Estimates, from a fitted model

compound | ML-estimated band gap [eV]
GdAgTe$_2$ (I4$_1$md) is 1.10
InSb$_{0.15}$P$_{0.85}$ (F$\bar{4}$3m) is 0.99
LiCuSn2Se4 is 1.00
Rb$_3$ScSe$_3$ is 2.55
Bi(InS2)3 is 1.57
B$_{1.8}$Au$_{0.2}$S$_3$ is 2.31
AgZnO2 is 1.25
AgInSnSe$_4$ is 1.24